Estimated by a model fitted to DFT

1. θ-Al2O3 in #12, P_{Al}-Si_{Al} associate: ML-estimated DFT-HSE06 E_bind (Fermi energy at mid-gap, positive means attraction) -0.93 eV